Estimated by a model fitted to DFT

We ran ML-predicted HSE on the Cu–vacancy pair moving on the Ge sublattice in rutile germania (-6 charge state) and found that its migration barrier is 2.31 eV.

We ran ML-r²SCAN on the Ni–vacancy pair moving on the C sublattice in 3C-silicon carbide (neutral) and found that its migration barrier is 5.14 eV.

When interstitial P (Pᵢ) diffusion in zinc blende aluminum arsenide (+1 charge state) is calculated with estimated r²SCAN, the migration barrier is 0.78 eV.

When interstitial Zr (Zrᵢ) diffusion in bixbyite scandia (neutral) is calculated with surrogate r²SCAN, the migration barrier is 1.93 eV.

We ran ML-predicted HSE on interstitial La (Laᵢ) diffusion in zinc blende gallium(III) phosphide (+3 charge state) and found that its migration barrier is 1.55 eV.

When interstitial Te (Teᵢ) diffusion in zinc blende ZnSe (-2 charge state) is calculated with ML-estimated r²SCAN, the migration barrier is 1.02 eV.

When the Cd–vacancy pair moving on the Ga sublattice in β-gallium(III) oxide (-3 charge state) is calculated with ML-predicted r²SCAN, the migration barrier is 2.01 eV.

When the Cu–vacancy pair moving on the Si sublattice in orthorhombic nickel monosilicide is calculated with ML-r²SCAN, the migration barrier is 1.65 eV.

When interstitial Ga (Gaᵢ) diffusion in zinc blende ZnTe (+1 charge state) is calculated with estimated HSE, the migration barrier is 0.98 eV.

We ran surrogate HSE on the Mn–vacancy pair moving on the Si sublattice in diamond-cubic silicon (neutral) and found that its migration barrier is 1.37 eV.

When S migration by the interstitial mechanism in BeO (P63mc) (wurtzite, charge -2) is calculated with ML-predicted HSE, the migration barrier is 2.17 eV.

When the Br–vacancy pair moving on the O sublattice in corundum aluminum oxide (+1 charge state) is calculated with ML-predicted r²SCAN, the migration barrier is 4.61 eV.

We ran surrogate r²SCAN on Ag migration by the vacancy mechanism in GaSb (F-43m) (zinc-blende, on Ga's site, paired with a vacancy of Ga, charge +1) and found that its migration barrier is 1.41 eV.

We ran estimated r²SCAN on interstitial vanadium diffusion in wurtzite aluminum nitride (neutral) and found that its migration barrier is 1.95 eV.

We ran estimated r²SCAN on interstitial Fe (Feᵢ) diffusion in rhombohedral LAO (+3 charge state) and found that its migration barrier is 2.11 eV.

When interstitial Mo (Moᵢ) diffusion in zinc blende ZnS (neutral) is calculated with ML-estimated r²SCAN, the migration barrier is 1.04 eV.

We ran ML-predicted r²SCAN on H migration by the interstitial mechanism in ZnO (P63mc) (wurtzite, charge -1) and found that its migration barrier is 1.12 eV.

We ran surrogate r²SCAN on the Li–vacancy pair moving on the Ta sublattice in bcc tantalum metal and found that its migration barrier is 0.83 eV.

We ran ML-estimated r²SCAN on Mn migration by the vacancy mechanism in HfO2 (P21/c) (monoclinic, on Hf's site, paired with a vacancy of Hf, charge -3) and found that its migration barrier is 2.97 eV.

When the Se–vacancy pair moving on the N sublattice in β-silicon nitride (-2 charge state) is calculated with ML-predicted r²SCAN, the migration barrier is 5.09 eV.

When Ga migration by the interstitial mechanism in CaF2 (Fm-3m) (fluorite-type, charge +3) is calculated with ML-estimated HSE, the migration barrier is 1.83 eV.

When interstitial Ni (Niᵢ) diffusion in zinc blende gallium(III) arsenide (+2 charge state) is calculated with ML-estimated r²SCAN, the migration barrier is 0.6 eV.